Machine-learning estimates for materials that may not exist (not calculations).

Crystal  Symmetry  Functional  Remark  Estimated band gap [eV]
LaPd3O4  Pm-3n  ML-hybrid DFT (HSE06)  -  0.00
Na7MoIr7F32  I4_1/amd  ML-hybrid DFT (HSE06)  -  1.58
AgCu(SO4)2  C2/m  ML-hybrid DFT (HSE06)  -  1.09
ordered AgSn0.5Ge0.5S2  Pmn2_1  ML-hybrid DFT (HSE06)  -  2.23
ordered Cs2TeSe1.5S0.5  Pm  ML-DD-RSH-CAM with spin-orbit coupling  -  2.19
BeAlAsS  Pca2_1  an ML model of an optimally tuned hybrid with spin-orbit coupling  -  3.36
CaMgBi  P4/nmm  ML-hybrid DFT (HSE06)  -  0.00
CaAsO3  P-1  ML-hybrid DFT (HSE06)  -  5.39
Ce(OH)2F  P2_1/m  ML-hybrid DFT (HSE06)  -  4.11
cubic cesium zirconium iodide  -  ML-hybrid DFT (HSE06)  -  2.62
KAlSeS  P2_1/c  ML-DD-r²SCANH with spin-orbit coupling  -  5.18
Li2MgBeV2O8  R3  an ML model of an optimally tuned hybrid  -  6.62
Zn3ZrTi2N6  Cc  ML-DD-r²SCANH  -  3.32
GeTe2O8  P-1  ML-hybrid DFT (HSE06)  -  3.07
MgCrO3  P-1  ML-hybrid DFT (HSE06)  -  2.22
Fr2CsH6S9  P6_3mc  ML-hybrid DFT (HSE06)  -  3.16
InSnS2  I4/mcm  ML-hybrid DFT (HSE06)  -  0.00
Sm2TlGaS5  P1  an ML model of an optimally tuned hybrid with spin-orbit coupling  4f levels left out  2.87
Bi2MnF11  C2/c  ML-hybrid DFT (HSE06)  -  0.96
BaCdTe2  I-42d  ML-hybrid DFT (HSE06)  -  1.92
Tl2C5O9P8  P-1  ML-hybrid DFT (HSE06)  -  4.25
Fe3BiO3  I23  ML-hybrid DFT (HSE06)  -  0.11
Li7Sr8Mg3Ga8Hf14N31  P1  ML-hybrid DFT (HSE06)  -  0.90
HfGeS4  C2/m  ML-HSE06+D3  -  1.34
Ca3PuO6  R-3  ML-hybrid DFT (HSE06)  -  2.80
BaSr2CrRu2F15  P-1  ML-hybrid DFT (HSE06)  -  2.28
ZnIn2TeS3  P2/m  ML-hybrid DFT (HSE06)  -  1.63
MgGa6O5F19  P1  ML-hybrid DFT (HSE06)  -  2.33
SrGeP  Cmcm  ML-hybrid DFT (HSE06)  -  0.00
Cs2CeNdTe4  Cccm  ML-hybrid DFT (HSE06)  4f levels left out  2.41
ordered Bi2Ge0.25Si1.75O7  Cm  ML-hybrid DFT (HSE06)  -  4.02
HgBe7Te8  P-42m  ML-hybrid DFT (HSE06)  -  2.04